Estimates, from a fitted model

For each compound: ML-estimated band gap [electron-volts]; ML-estimated thermal conductivity k [W/(m K)]; ML-estimated shear modulus [GPa]; ML-estimated Debye temperature θ_D [K]
CsPb2Cl2.46Br2.54 4.02, 0.321, 8, 123
ClZrN1.9P0.1 2.71, 5.4, 31, 342
Ba4NaAl2B8S18Cl3 3.59, 1.12, 16, 270
Rb2Y4Li4S9 3.16, 1.93, 28, 322
Li2Fe0.8Ga0.2S2O8 (#14) 3.44, 2.45, 30, 470
NdAgO2 3.40, 4.73, 28, 255
FeTeAuO6 1.85, 7.5, 67, 401
Eu5Tl6Si3S14 1.78, 0.84, 17, 185
Sr9TbAs3N4 1.25, 1.27, 35, 292
PtS0.4O1.6 1.97, 13.1, 34, 249
Y0.99Er0.01Ag3Se3 1.11, 0.468, 20, 189
Sb5Cl0.99F0.01O7 3.11, 1.39, 20, 241
Mg2GaAgO4 3.07, 5.5, 49, 450
LiTaSO6 4.49, 3.03, 40, 397
Eu0.02La1.98SO2 4.51, 5.5, 52, 360
In2Ru2O7 0.62, 5.6, 80, 489
Rb2CdI2Cl2 3.77, 0.54, 6.8, 130
Lu0.8Gd0.2TaO4 5.12, 2.73, 76, 393
RbCsZrSe3 1.84, 0.68, 10, 147
Na2Zn2S5 2.67, 1.38, 16, 274
YPSe4 (#141) 2.03, 2.16, 18, 211
CsI0.25Br0.75 (#221) 6.53, 0.78, 8, 140
BSb3TeO9 3.42, 1.81, 28, 293
Ca0.2Cu1.8O 2.18, 1.95, 16, 223